All results below come from a machine-learned surrogate that estimates what the named method would give; none is a calculation or measurement. Some random noise has been added.

ML-r²SCAN interface segregation energy (lowest-energy interface site minus semiconductor bulk site) for substitutional gallium at the Si(110) face beneath a layer of SrSi (relaxed from COD 1538529) (remark: an idealized interface): about -0.8 eV.
When one niobium atom in an interstitial position located at the Si(110)/TiIr boundary (remark: an idealized interface) is treated with ML-r²SCAN, the bulk-to-interface transfer energy (dopant energy at the best interface site minus that in the semiconductor) is about -2.03 eV.
For a system consisting of bismuth substituting for S as a nearest neighbour of an adsorbed tantalum atom in 1L MoS2, the ML-HSE06 neutral complex binding energy is -0.3 eV.
Entry for nickel at an interstitial site at the buried interface of NiSi2-covered Ge(110) (remark: an idealized interface): ML-r²SCAN interface segregation energy (referenced to the dopant inside the semiconductor, negative if the best interface site attracts it) = -1.62 eV.
